| Crystal | Method | Remark | Result |
|---|---|---|---|
| a-Si0.9Ge0.1O1.71N0.19–4H-SiC interface | ML-r²SCAN with hybrid band edges | a learned potential made the glass; this method failed a lab check | conduction band offset (Si0.9Ge0.1O1.71N0.19 relative to 4H-SiC) 2.42 eV |
| a-Si0.6Al0.4O1.8–GaSb interface | ML-r²SCAN with hybrid band edges | a learned potential made the glass; this method failed a lab check | conduction band offset (Si0.6Al0.4O1.8 relative to GaSb) 3.58 eV |
| a-Zr0.9Ta0.1O2.05–ML WSe2 interface | ML-r²SCAN with hybrid band edges | a learned potential made the glass; this method failed a lab check | conduction band offset (Zr0.9Ta0.1O2.05 relative to WSe2) 0.95 eV |
| a-Si0.6Al0.4O1.31N0.33–ML MoS2 interface | ML-r²SCAN with hybrid band edges | a learned potential made the glass; this method failed a lab check | conduction band offset (Si0.6Al0.4O1.31N0.33 relative to MoS2) 2.49 eV |